# Approximate values from a learned model for real and hypothetical materials (not simulated directly)

| formula | symmetry | system | functional | surface energy γ [J/m2] |
|---|---|---|---|---|
| La3CuC3 (lanthanum copper carbide) | P4/mmm, No. 123 | (210) surface | ML-DFT (r2SCAN) | 0.95 |
| NdScSi (neodymium scandium silicide) | I4/mmm, No. 139 | (105) surface | ML-DFT (r2SCAN) | 1.26 |
| Ag2BeGeTe4(110) slab | I-4, No. 82 | - | ML-DFT (r2SCAN) | 0.40 |
| LiHf2S4 | Fd-3m | (111) surface | ML-DFT-PBEsol | 0.67 |